- monoclinic Al3RuY3 (C2/m, no. 12): ML-r²SCAN Drude plasma energy ħΩ_p 2.36 eV
- hexagonal Al3AuAg3Si2 (P-62m, no. 189): ML-r²SCAN Drude plasma energy ħΩ_p 5.04 eV